{"formula": "WRh3 on an InP (110) substrate", "xc": "ML-r2SCAN meta-GGA", "specific interfacial energy [J/m²]": 0.37}
{"formula": "amorphous Bi53Zr39Hf8 oxide", "xc": "ML-r2SCAN meta-GGA", "remark": "a learned potential made the glass", "ε(0)": 25.1}
{"formula": "Bi6WO12", "sg": "R-3", "case": "F on O's site, in the growth that favours it most", "xc": "ML-r2SCAN+rVV10 with HSE06 band edges", "remark": "further charges may be stable", "defect formation energy at mid-gap [eV]": -0.07}
{"formula": "hexagonal CuCd2AlSe4", "sg": "P-62c", "case": "Cu_Cd", "xc": "ML-r2SCAN with HSE06 band edges", "remark": "further charges may be stable", "transition level ε(0/-1) measured from the VBM [eV]": 0.56}